ML estimates for real and hypothetical materials

We ran ML-r2SCAN+rVV10 with HSE06 band edges on monolayer SnSe on an Y(0001) electrode (remark: this method failed a lab check) and found that its n-type Schottky barrier height is 0.7 eV.
When monolayer GaTe on a Rh(110) electrode is calculated with ML-r2SCAN+rVV10 with HSE06 band edges (remark: this method failed a lab check), the n-type Schottky barrier height is 0.9 eV.